Rough figures, taken from calculations and perturbed at random

| compound | space group | case | theory | remark | (-3/-4) level measured from the valence band maximum [eV] |
|---|---|---|---|---|---|
| monoclinic HfO2 | P21/c | C on O's site next to W on Hf's site | approximate HSE06 | some electrons of C_O–W_Hf(-4) may be the host's own; C_O–W_Hf can rearrange into a lower defect | 5.22 |